crystal & symmetry & case & theory & remark & result \\
\hline
trigonal LaNa3Sb2 & P-3m1, No. 164 & antisite Na on the La sublattice (Na_La), defect formation energy minimized over growth conditions & ML-r2SCAN with HSE06 band edges & further charges may be stable & defect formation energy at mid-gap 0.51 eV \\
triclinic Ge3Si13 & P1, No. 1 & Zn substituting for Ge (Zn_Ge) & an ML model of the study of a defect (r2SCAN, against HSE06's band edges) & further charges may be stable & defect formation energy (DFE) with EF at the center of the band gap, under defect-favoring growth conditions 1.52 eV \\
tetragonal Hf3ZrPb4O12 & I4mm, No. 107 & O monovacancy (V_O), defect formation energy minimized over growth conditions & ML-r2SCAN with HSE06 band edges & further charges may be stable & defect formation energy at mid-gap 0.54 eV \\
monoclinic HfTl2S3 & P21/m, No. 11 & antisite Tl on the S sublattice (Tl_S), defect formation energy minimized over growth conditions & ML-r2SCAN+rVV10 with HSE06 band edges & further charges may be stable & defect formation energy at mid-gap 2.12 eV \\
monoclinic Al2Te5 & Cc, No. 9 & Al monovacancy (V_Al), defect formation energy minimized over growth conditions & ML-r2SCAN+rVV10 with HSE06 band edges & further charges may be stable & defect formation energy at mid-gap 0.74 eV \\
cubic Be3HgS4 & P-43m, No. 215 & S monovacancy (V_S), defect formation energy minimized over growth conditions & ML-r2SCAN+rVV10 with HSE06 band edges & further charges may be stable & defect formation energy at mid-gap 1.84 eV \\
MgGeO3 & Pbca & interstitial H, in the growth that favours it most & ML-r2SCAN with HSE06 band edges & further charges may be stable & defect formation energy at mid-gap 0.25 eV \\
tetragonal rubidium tetrachlorocadmate & I4/mmm, No. 139 & Na substituting for Cd (Na_Cd), defect formation energy minimized over growth conditions & ML-r2SCAN+rVV10 with HSE06 band edges & further charges may be stable & defect formation energy at mid-gap 0.04 eV \\
trigonal molybdenum sulfide selenide & P-3m1, No. 164 & C substituting for S (C_S) & an ML model of the study of a defect (r2SCAN+rVV10, against HSE06's band edges) & further charges may be stable & defect formation energy (DFE) with EF at the center of the band gap, under defect-favoring growth conditions 2.62 eV \\
HfNI & P4/nmm & interstitial I, in the growth that favours it most & ML-r2SCAN+rVV10 with HSE06 band edges & further charges may be stable & defect formation energy at mid-gap 4.40 eV \\
orthorhombic gadolinium orthogallate & Pba2, No. 32 & Ga interstitial (Ga_i), defect formation energy minimized over growth conditions & ML-r2SCAN with HSE06 band edges & further charges may be stable & defect formation energy at mid-gap 3.32 eV \\
monoclinic Y4Rb3KSb2Te3O9 & Cm, No. 8 & In substituting for Rb (In_Rb), defect formation energy minimized over growth conditions & ML-r2SCAN with HSE06 band edges & further charges may be stable & defect formation energy at mid-gap 1.71 eV \\
trigonal Mo2Se3S & P3m1, No. 156 & Nb substituting for Mo (Nb_Mo), defect formation energy minimized over growth conditions & ML-r2SCAN+rVV10 with HSE06 band edges & further charges may be stable & defect formation energy at mid-gap -0.32 eV \\
AsS2 & P21 & F on S's site, in the growth that favours it most & ML-r2SCAN+rVV10 with HSE06 band edges & further charges may be stable & defect formation energy at mid-gap 1.03 eV \\
monoclinic Bi4MnAs2Se10 & P21/m, No. 11 & Se monovacancy (V_Se), defect formation energy minimized over growth conditions & ML-r2SCAN+rVV10 with HSE06 band edges & further charges may be stable & defect formation energy at mid-gap 0.82 eV \\
Mg3Lu14O24 & Cm & Sc on Mg's site, in the growth that favours it most & ML-r2SCAN with HSE06 band edges & further charges may be stable & defect formation energy at mid-gap -1.40 eV \\
monoclinic Pt2BaP3 & P21/c, No. 14 & C substituting for P (C_P), defect formation energy minimized over growth conditions & ML-r2SCAN with HSE06 band edges & further charges may be stable & defect formation energy at mid-gap 2.11 eV \\
monoclinic CdAg2GeSe2S2 & C2, No. 5 & Cd monovacancy (V_Cd), defect formation energy minimized over growth conditions & ML-r2SCAN with HSE06 band edges & further charges may be stable & defect formation energy at mid-gap 1.12 eV \\
rhombohedral GaBSb2 & R3m, No. 160 & As substituting for Sb (As_Sb), defect formation energy minimized over growth conditions & ML-r2SCAN+rVV10 with HSE06 band edges & further charges may be stable & defect formation energy at mid-gap 0.06 eV \\
orthorhombic boron & Pnnm, No. 58 & Pd substitutional (Pd_B), defect formation energy minimized over growth conditions & ML-r2SCAN with HSE06 band edges & further charges may be stable & defect formation energy at mid-gap 3.32 eV \\
triclinic ScBi6La17O36 & P1, No. 1 & Pb substituting for Bi (Pb_Bi) & an ML model of the study of a defect (r2SCAN+rVV10, against HSE06's band edges, with one trapped carrier's self-interaction removed) & further charges may be stable & defect formation energy (DFE) with EF at the center of the band gap, under defect-favoring growth conditions -0.31 eV \\
tetragonal scandium tantalate & P-421m, No. 113 & Hf substituting for O (Hf_O) & an ML model of the study of a defect (r2SCAN, against HSE06's band edges) & further charges may be stable & defect formation energy (DFE) with EF at the center of the band gap, under defect-favoring growth conditions 0.23 eV \\
hexagonal AgLa3SiS7 & P63, No. 173 & Cl substituting for S (Cl_S), defect formation energy minimized over growth conditions & ML-r2SCAN with HSE06 band edges & further charges may be stable & defect formation energy at mid-gap 0.42 eV \\
rhombohedral BiLaO3 & R3c, No. 161 & Cs substituting for La (Cs_La), defect formation energy minimized over growth conditions & ML-r2SCAN with HSE06 band edges & further charges may be stable & defect formation energy at mid-gap 0.43 eV \\
W2SeS3 & Pm & interstitial Sr, in the growth that favours it most & ML-r2SCAN+rVV10 with HSE06 band edges & further charges may be stable & defect formation energy at mid-gap 4.87 eV \\
rhombohedral germanium telluride & R3m, No. 160 & As substituting for Te (As_Te), defect formation energy minimized over growth conditions & ML-r2SCAN+rVV10 with HSE06 band edges & further charges may be stable & defect formation energy at mid-gap 0.01 eV \\
CsIrZnH6 & P312 & Ir vacancy, in the growth that favours it most & ML-r2SCAN with HSE06 band edges & further charges may be stable & defect formation energy at mid-gap 2.87 eV \\
cubic TiRaO3 & Pm-3m, No. 221 & interstitial B atom (B_i) & an ML model of the study of a defect (r2SCAN, against HSE06's band edges) & further charges may be stable & defect formation energy (DFE) with EF at the center of the band gap, under defect-favoring growth conditions -1.25 eV \\
In3GaO6 & R-3 & interstitial Ga, in the growth that favours it most & ML-r2SCAN with HSE06 band edges & further charges may be stable & defect formation energy at mid-gap -0.76 eV \\
Cu4CrTaO8 & Cmmm & N on O's site, in the growth that favours it most & ML-r2SCAN with HSE06 band edges & further charges may be stable & defect formation energy at mid-gap 3.13 eV \\
monoclinic ScSbSe3 & P21/m, No. 11 & antisite Sb on the Se sublattice (Sb_Se), defect formation energy minimized over growth conditions & ML-r2SCAN+rVV10 with HSE06 band edges & further charges may be stable & defect formation energy at mid-gap 0.65 eV \\
orthorhombic MoWSe4 & Cmm2, No. 35 & W monovacancy (V_W), defect formation energy minimized over growth conditions & ML-r2SCAN+rVV10 with HSE06 band edges & further charges may be stable & defect formation energy at mid-gap 3.22 eV \\